Estimates for ideal, clean interfaces

Compound & Functional & Remark & Work of separation W_sep [J m-2] \\
\hline
tetragonal CaO2(001) covered by pyrite-type PdSb2(100) & ML-r2SCAN+rVV10 & this method failed a lab check: work of separation & 1.1 \\